Estimates from a network trained on simulations (not simulated directly)

Lu4SiTeSe2 (P2/m) by ML-r2SCAN+rVV10 => optical reflectivity R at 650 nm 30.7 %
cuprostibite (dicopper antimonide) by ML-r²SCAN => imaginary relative permittivity (2nk) at 633 nm 13.0